Crystal  Space group  Functional  Valence-band hole effective mass within the ab plane [m_0]
NaSm3SnS7  P63  ML-DFT (r2SCAN)  1.38
Zn2Ga3AgTe4S3  I-42m  ML-r2SCAN+rVV10  0.57
UBaKO4  I4mm  ML-DFT (r2SCAN)  24.5
Mg10O(PO4)6  P3  ML-DFT (r2SCAN)  27.4
Cs2SiI4Br2  I4/mmm  ML-r2SCAN+rVV10  0.73
aluminum monosulfide  P-3m1  ML-r2SCAN+rVV10  3.7
TbRbS2  R-3m  ML-r2SCAN+rVV10  0.60
Gd3CdB3PdO11  R3  ML-DFT (r2SCAN)  9.7